Formula & Method & Remark & Result \\
\hline
Hf3Y on amorphous HfO2 with 7 O/nm² between them & ML-DFT-r2SCAN & a learned potential made the glass; this method failed a lab check & effective work function 3.34 eV \\
ZrB$_{12}$(110) (Fm$\bar{3}$m) on top of TiNiSn(110) (F$\bar{4}$3m), coincidence cell 2 & ML-r²SCAN+rVV10 & this method failed a lab check & work of separation 3.78 J/m² \\